Machine-learning estimates, not calculations

| crystal | space group | case | theory | remark | result |
|---|---|---|---|---|---|
| zinc-blende GaAs | F-43m | single C atom replacing Ga paired with an extra K atom between lattice sites at nearest-neighbour distance | ML-estimated HSE06 | shallow levels aren't counted | +2/0 level, VBM-referenced 0.81 eV |
| ferroelectric orthorhombic HfO2 | - | Ti at a Hf site paired with a Mn_i interstitial | ML-HSE06 | shallow levels aren't counted | (0/-1) level measured from the valence band maximum 3.88 eV |
| BAs | F-43m | copper migration by the interstitial mechanism, zinc-blende, charge 0 | surrogate r2SCAN | - | diffusion barrier 1.06 eV |
| BN | P63/mmc | Y on interstitial sites, q = +3, hexagonal | estimated r2SCAN | - | kinetic barrier to long-range diffusion 0.77 eV |
| tetragonal SnO | - | Hf on the Sn site paired with a C atom at an interstitial site | estimated HSE06 | shallow levels aren't counted | transition level above valence band (+2/0) 0.44 eV |
| α-Al2O3 | - | H atom at an interstitial site beside Sn on the Al site | estimated HSE06 | - | neutral binding energy 2.77 eV |
| wurtzite GaN | - | Ga monovacancy in the first coordination shell of substitutional Mg on the Ga site | ML-HSE06 | shallow levels aren't counted | -3/-4 level, VBM-referenced 2.92 eV |
| cubic Sc2O3 | - | Be substituting for Sc paired with Na substituting for Sc | ML-HSE06 | shallow levels aren't counted | energy of the -1/-2 transition below the conduction band bottom 3.85 eV |
| In0.5Ga0.5As, with In and Ga in alternate (001) planes (the real alloy is mostly random) | - | substitutional Fe on the In sublattice paired with a Te atom occupying an As site | estimated HSE06 | - | binding energy (positive if they attract) (Fe_In(-1) + Te_As(+1) → Fe_In–Te_As(0)) 0.54 eV |
| 2H-WSe2 | - | extra C atom between lattice sites and the Na_W substitutional defect on neighbouring sites | ML-predicted HSE06 | - | binding energy (attraction positive) for Na_W(-1) + C_i(+2) → Na_W–C_i(+1) 2.25 eV |
| silicon | - | extra Cr atom between lattice sites and an extra Cr atom between lattice sites side by side | estimated HSE06 | - | binding energy (positive if they attract) (Cr_i(+1) + Cr_i(+1) → Cr_i–Cr_i(+2)) 0.21 eV |
| diamond (C) | - | Sb substituting for C directly beside one O atom in place of a host C atom | ML-estimated HSE06 | - | binding energy (positive if they attract) (O_C(0) + Sb_C(+1) → O_C–Sb_C(+1)) 2.8 eV |
| wurtzite BeO | P63mc | sodium substituting for beryllium next to a copper interstitial | ML-predicted HSE06 | shallow levels aren't counted | ε(+2/+1) above the valence band maximum 0.75 eV |
| monoclinic ZrO2 | P21/c | complex of substitutional W on the Zr site and Se substituting for O at nearest-neighbour separation | ML-estimated HSE06 | shallow levels aren't counted | ε(+4/+2) referenced to the valence band edge 1.2 eV |
| 4H-SiC | - | complex of substitutional Ag on the Si sublattice and an O atom occupying a Si site | estimated HSE06 | shallow levels aren't counted | 0/-1 level, VBM-referenced 1.35 eV |
| HfZrO4 | Pc | Al on Hf's site next to a vacancy of Zr, an ordered alloy | ML-HSE06 | shallow levels aren't counted | E(-3/-5) − E_VBM 2.22 eV |
| β-Si3N4 | - | nearest-neighbour configuration of substitutional Ta on the Si site and Si substituting for N | ML-HSE06 | shallow levels aren't counted | 0/-1 level relative to the VBM 4.11 eV |
| cubic GaSb | - | P_Ga substitution paired with substitutional selenium on the antimony sublattice | ML-HSE06 | - | equilibrium binding energy at the conduction band's bottom 0.69 eV |
| Ge | - | vacancy-assisted Cr on Ge sites (with V_Ge) with charge -2, diamond-cubic | estimated r2SCAN | - | migration barrier 1.23 eV |
| HfSiO4 | I41/amd | complex of Sb replacing a Hf atom and a K interstitial | ML-HSE06 | - | binding energy (positive if they attract) (Sb_Hf(-1) + K_i(+1) → Sb_Hf–K_i(0)) 0.87 eV |
| α-quartz SiO2 | - | 1NN complex of the P_Si substitutional defect with a single Se atom replacing O | estimated HSE06 | - | binding energy (positive if they attract) (P_Si(+1) + Se_O(+1) → P_Si–Se_O(+2)) -1.09 eV |
| zinc-blende ZnSe | - | Hf_Zn-H_i pair | ML-HSE06 | shallow levels aren't counted | distance of the +3/+1 level below the conduction band 1.76 eV |
| bixbyite In2O3 | - | Ca on In's site next to Hf on In's site | estimated HSE06 | - | neutral binding energy 2.53 eV |
| zircon (ZrSiO4) | - | As on Si's site next to Re on Si's site | estimated HSE06 | shallow levels aren't counted | position of the 0/-1 level above the VBM 4.6 eV |
| zinc-blende SiGe | - | O atom occupying a Ge site next to an extra, interstitial Ge atom, an ordered alloy | ML-estimated HSE06 | - | binding energy associated with O_Ge(0) + Ge_i(+2) → O_Ge–Ge_i(+2) 2.14 eV |
| Ru | - | C_Ru bound to a nearest-neighbour Ru vacancy, hcp | surrogate r2SCAN | - | kinetic barrier to long-range diffusion 1.64 eV |
| wurtzite AlN | - | Fe replacing an Al atom next to Ge in place of one Al atom | ML-predicted HSE06 | shallow levels aren't counted | energy of the 0/-2 transition above the valence band top 5.11 eV |
| Si2N2O | Cmc21 | Te_N substitution next to Y substituting for Si | ML-estimated HSE06 | - | neutral-state association energy 5.45 eV |
| rhombohedral LaAlO3 | - | Li at a site normally held by La immediately neighbouring Na substituting for Al | surrogate HSE06 | shallow levels aren't counted | thermodynamic 0/-1 level above the valence band 0.83 eV |
| monoclinic Ga2O3 | - | Ba on Ga's site next to a vacancy of O | ML-HSE06 | - | binding energy (positive if they attract) (Fermi level at mid-gap) 2.29 eV |
| bulk 2H-WS2 | - | Re occupying one W site next to Ge on the W sublattice | surrogate HSE06 | - | charge-conserving binding energy for Ge_W(-1) + Re_W(+1) → Ge_W–Re_W(0) 0.46 eV |
| hexagonal La2O3 | - | Sc at a site normally held by La immediately neighbouring a single Zr atom replacing La | surrogate HSE06 | - | binding energy (positive if they attract) (between neutral defects) 0.21 eV |